Within ML-r2SCAN with hybrid band edges, GaN with an a-Si₀.₇In₀.₃O₁.₁₃N₀.₄₈ overlayer (remark: a learned potential made the glass; this method failed a lab check) is found to have an electron tunneling barrier of 0.9 eV.
GaHf₃B₂ in P4/mmm was studied in ML-r²SCAN, where its bulk elastic modulus equals 153 GPa.
Within ML-r2SCAN+rVV10, the (001) surface of Ba3TaP3O in Pnma is found to have a VBM depth below vacuum of 3.3 eV.
Within ML-r²SCAN, SrCuGeO4 in I-4 is found to have an estimated bandgap of 1.3 eV.